Surrogate-model predictions

Formula  Functional  Remark  Work of separation [J/m²]
orthorhombic SrRuO3 (010) on a tetragonal Rb2HgO2 (001) substrate  surrogate r2SCAN+rVV10  this method failed a lab check: work of separation  1.8